Machine-learning estimates for materials that may not exist (not calculations)

Task: estimate the ML-r2SCANh result for NaMg9TlS11 [Pbca].
Answer: static ε_r 12.5

Task: estimate the ML-r2SCAN result for Ag3(SO4)Cl [Ama2].
Answer: static ε_r 9.9